# Properties predicted by machine learning for real and hypothetical materials

[ML-r²SCAN] Y2Hf2TeP2SeO2 (space group P-3m1, #164): bulk modulus = 66 GPa
[ML-HSE06] Rb2Li14Pb3O14 (space group Immm, #71), N incorporated on the O sublattice (N_O) (remark: further charges may be stable): transition level above valence band (0/-1) = 1.92 eV
[ML-r²SCAN] CaPdTe (space group P63/m, #176): predicted band gap = 0.20 eV
[ML-r2SCAN with hybrid band edges] Al0.8Y0.2O1.5 on Ge (remark: a learned potential made the glass; this method failed a lab check): electron barrier = 2.79 eV
[ML-HSE06+SOC] Si0.6875Ge0.3125/Zn0.25Cd0.75S0.8125Se0.1875 on Zn0.25Mg0.75S(110) (remark: this method failed a lab check): electron barrier from the first layer into the second = -0.29 eV
[ML-r2SCAN+rVV10] CsRb3MgBr6 (space group R-3c, #167): predicted band gap = 4.62 eV
[ML-HSE06+SOC] InAs–Hg0.0625Zn0.9375Se0.875Te0.125 heterointerface, coherently strained to (110)-oriented InSb (remark: this method failed a lab check): electron barrier from the first layer into the second = 0.46 eV
[ML-r²SCAN] Ba3SnO5 (space group P4/mmm): hole mass = 1.56 m_e
[ML-r²SCAN] Ta10Ge6Si (space group P-31m, #162): formation energy = -0.41 eV per atom
[ML-r²SCAN] La8S (space group P-62m, #189): plasma frequency = 2.02 eV
[ML-r²SCAN] amorphous Si54Ta46 oxide (remark: a learned potential made the glass): formation energy = -2.92 eV/atom
[ML-r²SCAN] Ca3Cu7Zn2 (space group R-3m): bulk modulus = 80 GPa
[ML-r²SCAN] Li contact to AlN(000-1): interface energy = 1.16 J/m²
[ML-HSE06+SOC] In0.4375Ga0.5625P/Al0.1875Ga0.8125As on InP(001) (remark: this method failed a lab check): electron barrier from the first layer into the second = -0.14 eV
[ML-r²SCAN] ThV31C31H (space group C2/m, #12): formation energy = -0.50 eV per atom
[ML-r2SCAN+rVV10] P63/mmc Tb(0001) on Fm-3m ZrO2(110) (remark: this method failed a lab check): work of separation = 2.25 J/m²
[ML-r²SCAN] amorphous B62Sb19Co19 (remark: a learned potential made the glass): density = 5.91 g/cm³
[an ML model of a dielectric-dependent hybrid+SOC] SrHfO3–SrTi0.25Ge0.75O3 heterointerface, coherently strained to (001)-oriented BaSnO3 (remark: this method failed a lab check): electron barrier from the first layer into the second = -2.27 eV
[ML-RPBE] BeSiSb2 (space group C2/m, #12), (100) surface plane: adsorption energy of H by RPBE = 0.16 eV
[an ML model of the study of adsorption in HSE06 (starting from r2SCAN's structures)] AgAsSe (space group P4/mmm, #123), (001) surface plane: adsorption energy of CO by HSE06 = -0.17 eV
[ML-r2SCAN+rVV10] bilayer TaSe2 (space group 160) (remark: this method failed a lab check): work of separation = 0.359 J/m²
[ML-r²SCAN] lithium iodate (space group Pnma, #62): hole mass = 2.83 m_e
[ML-r2SCAN on a learned potential's paths] Cs2RbPO4 (space group Imm2), P migration by the interstitial mechanism, charge: 2, path: the easiest: migration barrier = 0.93 eV
[ML-r2SCAN+rVV10] C32H36Sr2O4S2 (space group P-1, #2): electron effective mass = 6.1 electron masses